Machine-learned estimates follow: all values approximate what the named method would give, and none is a calculation or measurement. Some random noise has been added.

In the case of the In(101)/Hf-ended orthorhombic perovskite-type SrHfO3(101) stack with 11.3 Cl atoms per square nanometre between the layers (remark: not checked against measurements), the work of separation (relaxed, with the impurity staying on whichever surface gives the lower energy) from surrogate r2SCAN is 0.51 J/m2.
For a system consisting of Au at an interstitial site at the interface that Ge(110) forms with Cu (fcc) (remark: an idealized interface), the surrogate r2SCAN bulk-to-interface transfer energy (dopant energy at the best interface site minus that in the semiconductor) is -2.6 eV.
Estimated relaxed film-substrate work of separation for rutile-type TiO2(110) covered first with 10.5 atoms of S per square nanometre and then with Ga(010) (remark: not checked against measurements) (surrogate r2SCAN): about 0.43 J/m².
In surrogate HSE06, the binding energy (energy released when two neutral defects form a neutral pair) associated with a single Sr atom replacing B and the S_N substitutional defect on neighbouring sites in bulk hexagonal BN is 6.2 eV.
Evaluating the neutral-pair binding energy (positive when the pair is more stable than its separate neutral parts) for one Fe atom in place of a host Ga atom as a nearest neighbour of the V_O defect in crystalline InGaZnO4, with Ga and Zn ordered in rows with surrogate HSE06 gives 0.5 eV.
The predicted total vacancy-dopant binding energy for a monovacancy with two Ga and one Be substituted in its first shell in germanium (remark: all defects neutral), using surrogate HSE06, is 1.9 eV.
The pair dissociation energy (energy needed to split the neutral pair into isolated neutral defects) for a pair of adjacent defects in SiGe, ordered as zinc blende (the real alloy is random) comprising interstitial Nb and a single Sc atom replacing Ge, according to surrogate HSE06, is 1.74 eV.
Here the neutral complex binding energy for the 1NN complex of the Nb-on-W substitution with a single W adatom in monolayer WS2 is given by surrogate HSE06 as about 1.61 eV.
System: the interface between Os(0001) and W-ended tungsten carbide-type WC(0001) containing a sheet density of 8.0e14 H atoms per cm² (remark: this method has passed no lab check, and failed one on pairs that react); functional: surrogate r2SCAN+rVV10; relaxed separation work (lower of the values for leaving the impurity on the film or on the substrate): about 4.48 J/m².
The relaxed separation energy per unit area that surrogate r2SCAN+rVV10 assigns to B-ended aluminium diboride-type ZrB2(0001) coated with Cu(111), with 1.3e15 F atoms per square centimetre at the boundary (remark: this method has passed no lab check, and failed one on pairs that react) is about 0.6 J/m2.
The short answer is that the surrogate r2SCAN segregation energy (dopant energy at the best interface site minus that inside the semiconductor) for the Ti3Sb (relaxed from COD 1531827)/Si(001) heterointerface hosting an interstitial Pt atom (remark: an idealized interface) is -2.9 eV.
The predicted solute segregation energy (energy with the dopant at its preferred interface site less that with it in the semiconductor) for Ni at an interstitial site sitting between the TiAl film and the Si(111) surface (remark: an idealized interface), using surrogate r2SCAN, is about -1.39 eV.
We report the surrogate HSE06 pair binding energy for one Nb atom in place of a host Ge atom as a nearest neighbour of Ni at a site normally held by Ge in germanium (remark: all defects neutral) as 1.6 eV.
We report the surrogate r2SCAN relaxed film-substrate work of separation for the Y(0001)/Ta2C(01-11) (anti-CdI2 structure) interface with Cl impurities at 5.7e14 cm⁻² (remark: not checked against measurements) as about 1.0 J/m2.
